Machine-learning estimates, not calculations

Crystal, Functional, Remark, Result
tetragonal molybdenum dioxide (100)/silver aluminum telluride (110) interface, estimated r2SCAN+rVV10, this method failed a lab check: work of separation, interface separation energy 0.42 J/m²
niobium(110)/fluorite-type barium fluoride (111) interface, estimated r2SCAN+rVV10, this method failed a lab check: a work of adhesion's change between two substrates, work of interfacial separation per unit area 0.71 J/m²
hafnium dihydride (101)/dicesium trisulfide (110) interface, estimated r2SCAN+rVV10, this method failed a lab check: work of separation, interface separation energy 0.37 J/m²
sodium antimonide (0001)/La₄Ti₃O₁₂(0001) interface, estimated r2SCAN+rVV10, -, interface separation energy 1.36 J/m²
Pm-3m LaCd(110) on Pnma SrRuO3(100), estimated r2SCAN+rVV10, -, interface separation energy 3.79 J/m²
scandium antimonide (100)/SrPd₂(100) interface, estimated r2SCAN+rVV10, -, interface separation energy 1.75 J/m²
lead selenide (100)/cubic zirconia(111) interface, estimated r2SCAN+rVV10, -, interface separation energy 0.49 J/m²
tetragonal germanium dioxide (100)/tantalum pentoxide (110) interface, estimated r2SCAN+rVV10, -, interface separation energy 0.44 J/m²